Estimates for ideal, clean interfaces

We ran estimated r2SCAN+rVV10 on Ta₂N(112̄1̄) covered by Nb₃Te₄(101̄0) and found that its separation work is 1.9 J/m².
When R-3 ZnTiO3(0001) on Fm-3m RaF2(111) is calculated with estimated r2SCAN+rVV10, the separation work is 1.5 J/m².
We ran estimated r2SCAN+rVV10 on PtGeSe(100) covered by tetragonal BaTiO₃(100) and found that its separation work is 1 J/m².
When 4H SiC(0001)B covered by TiH₂(101) is calculated with estimated r2SCAN+rVV10 (remark: this method failed a lab check: work of separation), the separation work is 3.2 J/m².
We ran estimated r2SCAN+rVV10 on Pa-3 PdSb2(110) on Fm-3m PaN(111) and found that its separation work is 3 J/m².
We ran estimated r2SCAN+rVV10 on C2/m TiO(201) on C2/m CuAl(11-2) and found that its separation work is 2.2 J/m².
When Si₃Ge(110) [diamond structure (100)] covered by NdB₃O₆(101̄) is calculated with estimated r2SCAN+rVV10, the separation work is 0.6 J/m².
When Sc₂C(011̄1) covered by NbRh₃(110) is calculated with estimated r2SCAN+rVV10, the separation work is 3.8 J/m².
When Pm-3m ZrRh3(100) on R-3m Cs2O(10-14) is calculated with estimated r2SCAN+rVV10 (remark: this method failed a lab check: work of separation), the separation work is 1.1 J/m².
We ran estimated r2SCAN+rVV10 on CeO₂(110) covered by LuRh₂(110) (remark: this method failed a lab check: work of separation) and found that its separation work is 2.4 J/m².
We ran estimated r2SCAN+rVV10 on Ge(111) covered by Sc₅Si₃(0001) (remark: this method failed a lab check: work of separation) and found that its separation work is 2.5 J/m².
When A15 W(110) covered by Pt₂Ge(101̄1) is calculated with estimated r2SCAN+rVV10, the separation work is 4.7 J/m².
We ran estimated r2SCAN+rVV10 on MgPdF₆(0001) covered by cubic GeTe(111) and found that its separation work is 2.1 J/m².
When P63/mmc ZrNi3(0001) on Pnma BaI2(001) is calculated with estimated r2SCAN+rVV10 (remark: this method failed a lab check: work of separation), the separation work is 0.9 J/m².
When Sn(101) covered by VNi₃(101) is calculated with estimated r2SCAN+rVV10, the separation work is 3.6 J/m².
We ran estimated r2SCAN+rVV10 on TbTe(100) covered by cubic TaN(100) and found that its separation work is 1.2 J/m².
When CoB(110) covered by Hf₃Te₂(001) is calculated with estimated r2SCAN+rVV10, the separation work is 0.9 J/m².
When P63/mmc NiSb(0001) on Cc Cu2GeSe3(010) is calculated with estimated r2SCAN+rVV10 (remark: this method failed a lab check: work of separation), the separation work is 2.1 J/m².
When BaZnOS(110) covered by Ga(111) is calculated with estimated r2SCAN+rVV10 (remark: this method failed a lab check: work of separation), the separation work is 1.3 J/m².
We ran estimated r2SCAN+rVV10 on P212121 BaGeO3(001) on Fd-3m Ge(111) and found that its separation work is 0.7 J/m².
We ran estimated r2SCAN+rVV10 on IrSi(010) covered by ZrMo₂(111) and found that its separation work is 4.9 J/m².
When Ag₃AsS₄(010) covered by Cu₂CdSiSe₄(010) is calculated with estimated r2SCAN+rVV10, the separation work is 0.7 J/m².
We ran estimated r2SCAN+rVV10 on GeF₂(101) covered by SrSn(010) (remark: this method failed a lab check: work of separation) and found that its separation work is 0.9 J/m².
We ran estimated r2SCAN+rVV10 on TiRe(110) covered by Fe₃Al₂Si₄(010) and found that its separation work is 4.2 J/m².
When Im-3m W(110) on Pbam Bi2Al4O9(010) is calculated with estimated r2SCAN+rVV10 (remark: this method failed a lab check: work of separation), the separation work is 1.8 J/m².
We ran estimated r2SCAN+rVV10 on AuSn(101̄0) covered by Co₂AlSi₂(0001) and found that its separation work is 1.8 J/m².
When P6/mmm HfB2(10-11) on Fm-3m Cu(111) is calculated with estimated r2SCAN+rVV10, the separation work is 3.4 J/m².
We ran estimated r2SCAN+rVV10 on the CoAl(110)–NbC(110) interface (remark: this method has passed no lab check, and failed one on pairs that react) and found that its ideal work of separation (W_sep) is 3.8 J/m².
When SrO(100) covered by TaSb₂(201̄) is calculated with estimated r2SCAN+rVV10 (remark: this method failed a lab check: work of separation), the separation work is 0.6 J/m².
We ran estimated r2SCAN+rVV10 on BaS(100) covered by Ag₂SiO₃(001) and found that its separation work is 1.2 J/m².
We ran estimated r2SCAN+rVV10 on Fdd2 Ag2O3(010) on I4/mcm TlInSe2(110) and found that its separation work is 1.9 J/m².
When the Pt(001)–BaF₂(110) interface is calculated with estimated r2SCAN+rVV10 (remark: this method failed a lab check: a work of adhesion's change between two substrates), the ideal work of separation (W_sep) is 0.5 J/m².